Estimated by a model fitted to DFT

crystal; functional; remark; work of separation [J/m²]
CsCl-type LiTl (100) on trigonal Sc2C (0001); estimated r2SCAN+rVV10; -; 2.08
hexagonal PbI2 (0001) [4H polytype] on paraelectric BaAl2O4 (0001); estimated r2SCAN+rVV10; -; 0.27
tetragonal Fe2B (101) on tetragonal BaNb7O9 (001); estimated r2SCAN+rVV10; -; 1.79
cubic ZrN (100) on bcc Li (110); estimated r2SCAN+rVV10; -; 1.44
tetragonal FeNi (100) on cubic ScPt (110); estimated r2SCAN+rVV10; -; 3.14
hexagonal MnSb (10-10) on orthorhombic Sr2SnS4 (100); estimated r2SCAN+rVV10; this method failed a lab check: work of separation; 0.6
cubic ZnSe (111)B on chalcopyrite CaGeN2 (110); estimated r2SCAN+rVV10; -; 1.07
hexagonal MoC (10-11) on orthorhombic GeSe (100); estimated r2SCAN+rVV10; this method failed a lab check: work of separation; 2.15
cubic YSe (100) on scheelite-type SrZnF4 (001); estimated r2SCAN+rVV10; this method failed a lab check: work of separation; 0.93
rhombohedral Bi3Se4 (0001) on hexagonal NbN (10-10); estimated r2SCAN+rVV10; -; 0.35
B2 HoRh (100) on cubic ZrIr3 (110); estimated r2SCAN+rVV10; -; 4.91
orthorhombic BaSiO3 (001) on monoclinic SrGa4O7 (100); estimated r2SCAN+rVV10; -; 1.69
cubic CoGa (110) on cubic Nb3Al2C (110); estimated r2SCAN+rVV10; -; 3.39
tetragonal VNi3 (101) on rhombohedral RbTmO2 (10-14); estimated r2SCAN+rVV10; this method failed a lab check: work of separation; 2.47
P4/nmm InBi(001) on Pm-3m TlBr(100); estimated r2SCAN+rVV10; this method failed a lab check: work of separation; 0.22
tetragonal BaWO4 (001) on monoclinic Gd3BiO3 (100); estimated r2SCAN+rVV10; -; 0.95
orthorhombic Mo2C (101) on trigonal SrMg2N2 (0001); estimated r2SCAN+rVV10; this method failed a lab check: work of separation; 2.59
cubic TiN (100) on L21 Co2FeSi (100); estimated r2SCAN+rVV10; -; 3.06
orthorhombic PtGe2 (010) on hexagonal LiPd (10-11); estimated r2SCAN+rVV10; -; 2.37
hexagonal GaN (10-10) on tetragonal AgGaS2 (101); estimated r2SCAN+rVV10; -; 1.26
Fd-3m YNi2(111) on P63/mmc ZrNi3(10-10); estimated r2SCAN+rVV10; -; 3.79
hexagonal Ti2InN (0001) on orthorhombic V3B4 (112); estimated r2SCAN+rVV10; -; 4.79
Pnnm FeAs2(101) on Amm2 BaTiO3(100); estimated r2SCAN+rVV10; -; 1.23
cubic Ir3Ge7 (110) on fcc Pd (100); estimated r2SCAN+rVV10; -; 3.65
I4/mmm SnF4(001) on R-3m RbPrSe2(10-14); estimated r2SCAN+rVV10; -; 0.48
orthorhombic Y4C5 (010) on cubic PbTe (100); estimated r2SCAN+rVV10; this method failed a lab check: work of separation; 1.29
triclinic HfZrO4 (101) [baddeleyite (-101)] on orthorhombic InPO4 (010); estimated r2SCAN+rVV10; -; 1.91
Tl(0001) on GeO2(100) (rutile structure); estimated r2SCAN+rVV10; this method failed a lab check: a work of adhesion's change between two substrates; 0.58
cubic BAs (110) on L-Mg2NF (001); estimated r2SCAN+rVV10; -; 0.56
Pnma Ni2Si(001) on P-3m1 Ge2As2Te5(0001); estimated r2SCAN+rVV10; this method failed a lab check: work of separation; 1.3
rhombohedral Sb2Te3 (0001) on rhombohedral Sb2Te2Se (0001); estimated r2SCAN+rVV10; -; 0.33
cubic InP (100) on cubic PrN (100); estimated r2SCAN+rVV10; -; 0.95